Estimates for ideal, clean interfaces

According to ML-r2SCAN+rVV10, Cu(001) on Ta2O5(111) (B-type pentoxide structure) (remark: this method failed a lab check: a work of adhesion's change between two substrates) has a work of separation of 1.04 J/m².
At the ML-r2SCAN+rVV10 level, orthorhombic Zn2SnO4(001) [spinel (100)] with a tetragonal SrHBr(001) overlayer shows a work of separation of 0.42 J/m².
At the ML-r2SCAN+rVV10 level, Pm-3n Nb3Pt(110) on I4/mmm Ba2ZrS4(001) (remark: this method failed a lab check: work of separation) shows a work of separation of 1.6 J/m².
At the ML-r2SCAN+rVV10 level, cubic PtP2(110) with a rhombohedral SrCN2(01-12) overlayer shows a work of separation of 0.88 J/m².
According to ML-r2SCAN+rVV10, enargite Cu3AsS4(110) with a post-perovskite CaPtO3(010) overlayer has a work of separation of 1.19 J/m².
According to ML-r2SCAN+rVV10, Fm-3m Pd(110) on Pnma GdAlO3(001) (remark: this method failed a lab check: work of separation) has a work of separation of 1.83 J/m².
At the ML-r2SCAN+rVV10 level, R-3m SrCeN2(10-14) on R-3m Sr3P2O8(01-12) shows a work of separation of 1.09 J/m².
According to ML-r2SCAN+rVV10, bcc Ta(110) with a L12 ScRh3(111) overlayer has a work of separation of 5.13 J/m².
According to ML-r2SCAN+rVV10, cubic LaTe(100) with a tetragonal SrNb4O6(001) overlayer has a work of separation of 1.01 J/m².
At the ML-r2SCAN+rVV10 level, tetragonal MgF2(100) with a cubic GeTe(100) overlayer shows a work of separation of 0.23 J/m².
At the ML-r2SCAN+rVV10 level, hexagonal Mg(0001) with an orthorhombic Ti6Ge5(010) overlayer shows a work of separation of 1.74 J/m².
At the ML-r2SCAN+rVV10 level, Be(0001)/FeB-type TiSi(110) (remark: this method has passed no lab check, and failed one on pairs that react) shows a work of separation of 2.46 J/m².
According to ML-r2SCAN+rVV10, L12 VIr3(100) with a bcc V(111) overlayer has a work of separation of 5.75 J/m².
According to ML-r2SCAN+rVV10, tetragonal BaSrTi2O6(110) [perovskite (100)] with an orthorhombic Pd3Te2(010) overlayer (remark: this method failed a lab check: work of separation) has a work of separation of 1.03 J/m².
According to ML-r2SCAN+rVV10, rhombohedral CdCN2(01-12) with a cubic LaPd3(110) overlayer (remark: this method failed a lab check: work of separation) has a work of separation of 1.2 J/m².
According to ML-r2SCAN+rVV10, tetragonal MgF2(101) with a cubic MgAg(100) overlayer (remark: this method failed a lab check: work of separation) has a work of separation of 0.64 J/m².
At the ML-r2SCAN+rVV10 level, C2/m TaSb2(001) on P21212 Pd7Se4(010) shows a work of separation of 2.97 J/m².
At the ML-r2SCAN+rVV10 level, rhombohedral Zr3O(0001) with a fcc Cu(100) overlayer shows a work of separation of 3.76 J/m².
According to ML-r2SCAN+rVV10, cubic BP(110) with an orthorhombic PtGe(101) overlayer (remark: this method failed a lab check: work of separation) has a work of separation of 2.08 J/m².
At the ML-r2SCAN+rVV10 level, tetragonal InGaP2(100) [zincblende (110)] with a hexagonal Mg(0001) overlayer (remark: this method failed a lab check: work of separation) shows a work of separation of 1.15 J/m².
According to ML-r2SCAN+rVV10, Nb(110)/TaN-ended TaN(0001) (ε-TaN type) (remark: this method has passed no lab check, and failed one on pairs that react) has a work of separation of 4.16 J/m².
At the ML-r2SCAN+rVV10 level, Im-3m Ta(100) on P4/mmm CoPt(001) shows a work of separation of 4.73 J/m².
At the ML-r2SCAN+rVV10 level, Fd-3m Ti2C(111) on P6/mmm ScB2(0001) shows a work of separation of 8.64 J/m².
According to ML-r2SCAN+rVV10, C2/m Ta2Te3(20-1) on Fd-3m HfMo2(111) has a work of separation of 1.8 J/m².